Machine-learning estimates, not calculations

crystal	functional	remark	work of separation [J/m²]
trigonal Ta2C(01-11)/perovskite YScO3(100)	estimated r²SCAN+rVV10	this method failed a lab check: work of separation	1.96
Pd(001) bonded to orthorhombic perovskite-structured LaInO3(010)	estimated r²SCAN+rVV10	this method failed a lab check: a work of adhesion's change between two substrates	2.06
Pnma Ru2Si(100) on Pnma Sr3GeO(100)	estimated r²SCAN+rVV10	this method failed a lab check: work of separation	2.24
orthorhombic TiSi(110)/fcc Al(111)	estimated r²SCAN+rVV10	-	2.31